Surrogate-model predictions

crystal	space group	case	functional	remark	result
wurtzite AlN	-	Mo at a site normally held by Al as a nearest neighbour of O substituting for N	ML-estimated HSE06	shallow levels aren't counted	E(-1/-2) − E_VBM 5.15 eV
monoclinic HfO2	P21/c	nearest-neighbour configuration of the Cu_i defect and Re at a site normally held by Hf	ML-predicted HSE06	shallow levels aren't counted	ε(+4/+3) − E_V 1.87 eV
bulk hexagonal BN	-	N substituting for B paired with a Sc_B substitution	ML-predicted HSE06	-	neutral complex dissociation energy 1.02 eV
bixbyite Y2O3	-	complex of Hf substituting for Y and an extra, interstitial Co atom	surrogate HSE06	-	reaction energy gain for Hf_Y(+1) + Co_i(+1) → Hf_Y–Co_i(+2) -0.1 eV
zinc-blende GaSb	-	interstitial O atom, q = -2	estimated r2SCAN	-	activation energy for migration 1.68 eV
β-Si3N4	P63/m	C on N's site next to Ga on Si's site	ML-HSE06	shallow levels aren't counted	+2/+1 level, VBM-referenced 0.01 eV
α-quartz SiO2	-	Ag on Si's site next to Al on Si's site	ML-HSE06	shallow levels aren't counted	transition level for -3/-4 relative to the VBM 5.23 eV
Hf0.5Zr0.5O2 in hafnia's polar orthorhombic form, with Hf and Zr in alternate (001) planes	-	La_Zr-S_O complex	ML-predicted HSE06	-	complex binding energy, La_Zr(-1) + S_O(0) → La_Zr–S_O(-1) 0.25 eV
monoclinic ZrO2	P21/c	N_O-Mn_i complex	ML-estimated HSE06	-	binding energy with pair and constituents neutral 2.68 eV
orthorhombic Si2N2O	-	0 state of diffusing Sn interstitials	surrogate r2SCAN	-	kinetic barrier to long-range diffusion 0.89 eV
theta-Al2O3	-	nearest-neighbor pair of a C interstitial and a missing O atom	ML-HSE06	-	binding energy (positive if they attract) (between neutral defects) 2.31 eV
bulk 2H-WS2	-	Cu_W substitutional defect as a nearest neighbour of one Mn atom in an interstitial position	ML-estimated HSE06	-	binding energy (attraction positive) for Cu_W(-1) + Mn_i(+2) → Cu_W–Mn_i(+1) 1.8 eV